Estimated by a model fitted to DFT

According to ML-HSE06, a phosphorus atom occupying a gallium site paired with tellurium in place of one oxygen atom in β-Ga2O3 [C2/m] has a complex binding energy for total charge +4 of -0.94 eV.

According to estimated HSE06, W on the Al sublattice in the first coordination shell of W substituting for Al in θ-Al2O3 [C2/m] has an energy lowering upon pairing, W_Al(0) + W_Al(+1) → W_Al–W_Al(+1) of 0.57 eV.